Estimates, from a fitted model

Table. ML-estimated bandgap [eV].
K₂Sm₀.₇Gd₁.₃Sb₂S₉: 1.78
Rb₂FeO₃.₂S₀.₈: 2.44
RbAg5Te3: 0.61
Cs₂RbCdCu₂Br₉: 1.78
tetragonal cesium beryllium tin telluride Cs₂BeSnTe₄ (I4̄, no. 82): 1.29
orthorhombic Ba₃FeS₄Cl₀.₉₅Br₀.₀₅ (Pnma, no. 62): 1.66
AlTa4S8: 0.34
Rb2AgDyCl6: 4.75